Surrogate-model predictions

[ML-estimated HSE06] monoclinic HfO2, Na on Hf's site next to interstitial Na: stabilization energy of the pair in Na_Hf(+1) + Na_i(+1) → Na_Hf–Na_i(+2) = 0.16 eV